According to ML-DFT-r2SCAN, Ta2CoAu [P4/nmm] has an interband contribution to ε2 at 3 eV of 21.
According to ML-DFT-r2SCAN, ordered RbBaSrTa1.5Nb1.5O10 [P-1, no. 2] has a polaron mass for electrons of 2.2 m₀.
At the ML-r²SCAN+rVV10 level, In (101)/molybdenum disilicide-structured WSi2 (110) shows a film–substrate separation of 2.5 Å.
According to ML-DFT-r2SCAN, Ag1 Ba1 Ca2 O6 [P21/c, no. 14] has a 33 component of the elastic stiffness tensor in Voigt notation of 129 GPa.